Estimated by a model fitted to DFT

We ran estimated r2SCAN+rVV10 on orthorhombic Pd₃B(001)/tetragonal Na₄OI₂(001) (remark: this method failed a lab check: work of separation) and found that its W_sep is 0.6 J/m².
When P63/mmc Ti3SiC2(10-12) on P4/nmm TaMoN(001) is calculated with estimated r2SCAN+rVV10, the W_sep is 2.6 J/m².
We ran estimated r2SCAN+rVV10 on orthorhombic ZrSi(001)/tetragonal Ti₃Ge(101) and found that its W_sep is 3.7 J/m².
When tetragonal Sr₂Nb₅O₉(001)/trigonal TiSe₂(0001) is calculated with estimated r2SCAN+rVV10, the W_sep is 1.4 J/m².
When cubic NaBr(110)/orthorhombic BaTiO₃(100) is calculated with estimated r2SCAN+rVV10, the W_sep is 0.8 J/m².
When tetragonal Ag₂ZnSnS₄(001)/tetragonal AlInP₂(112) [zincblende (110)] is calculated with estimated r2SCAN+rVV10, the W_sep is 0.6 J/m².
When orthorhombic TaB(010)/orthorhombic Ca₂SnO₄(010) is calculated with estimated r2SCAN+rVV10 (remark: this method failed a lab check: work of separation), the W_sep is 3.7 J/m².
We ran estimated r2SCAN+rVV10 on cubic Na₂S(111)/rhombohedral KNdTe₂(0001) and found that its W_sep is 0.5 J/m².
When hexagonal Zr(10-11)/cubic Cu(110) is calculated with estimated r2SCAN+rVV10, the W_sep is 3.5 J/m².
We ran estimated r2SCAN+rVV10 on cubic VIr₃(110)/cubic Cu₃NbSe₄(110) (remark: this method failed a lab check: work of separation) and found that its W_sep is 2.5 J/m².
When cubic Ti₃AlN(110)/cubic Nb₃Pt(110) is calculated with estimated r2SCAN+rVV10, the W_sep is 5.4 J/m².
We ran estimated r2SCAN+rVV10 on cubic Sr₃SnO(100)/tetragonal NbP(001) and found that its W_sep is 2.1 J/m².
When rhombohedral As(0001)/tetragonal Ni₃P(110) is calculated with estimated r2SCAN+rVV10, the W_sep is 1.3 J/m².
We ran estimated r2SCAN+rVV10 on cubic TmTl(111)/cubic Ge(111) (remark: this method failed a lab check: work of separation) and found that its W_sep is 2.1 J/m².
When cubic Pt(100)/cubic PtAl(100) is calculated with estimated r2SCAN+rVV10, the W_sep is 3.9 J/m².
When cubic CdS(110)/cubic ZnRh₂O₄(110) is calculated with estimated r2SCAN+rVV10, the W_sep is 1.9 J/m².